Machine-learning estimates, not calculations

| Compound | Functional | Remark | Work of separation [J/m²] |
|---|---|---|---|
| Na(110) deposited on LaBr3(10-10) | ML-estimated r²SCAN+rVV10 | this method failed a lab check: work of separation | 0.42 |